Crystal; Symmetry; Functional; Result
monoclinic Ag2CdSnSe3S; No. 8; ML-r2SCAN; electronic permittivity 8.7
cubic Hg3BeTe4; No. 215; ML-HSE06; electronic permittivity 10.2
orthorhombic Sm(OH)2Br; No. 62; ML-HSE06; electronic permittivity 3.43
NdOF; P4/nmm; ML-r2SCAN; electronic permittivity 3.40
trigonal Lu9Al3Se2O20; No. 162; ML-HSE06; electronic permittivity 3.86
orthorhombic Cs2Pd3S4; No. 70; ML-HSE06, on the structure from r2SCAN+rVV10; electronic permittivity in HSE06 5.64
LiYP4O12; C2/c; ML-r2SCAN; electronic permittivity 2.59
orthorhombic Y6VAgO12; No. 33; ML-r2SCAN; electronic permittivity by r2SCAN 4.47
triclinic LaYBr4N6; No. 2; ML-r2SCANh; electronic permittivity 3.30
Pb3CdSr2O6(OH)6; P21/c; ML-r2SCAN; electronic permittivity by r2SCAN 4.26
rhombohedral Ni2AlSbO6; No. 146; ML-r2SCAN; electronic permittivity 4.28
orthorhombic La3CrO6; No. 36; ML-HSE06; electronic permittivity 3.99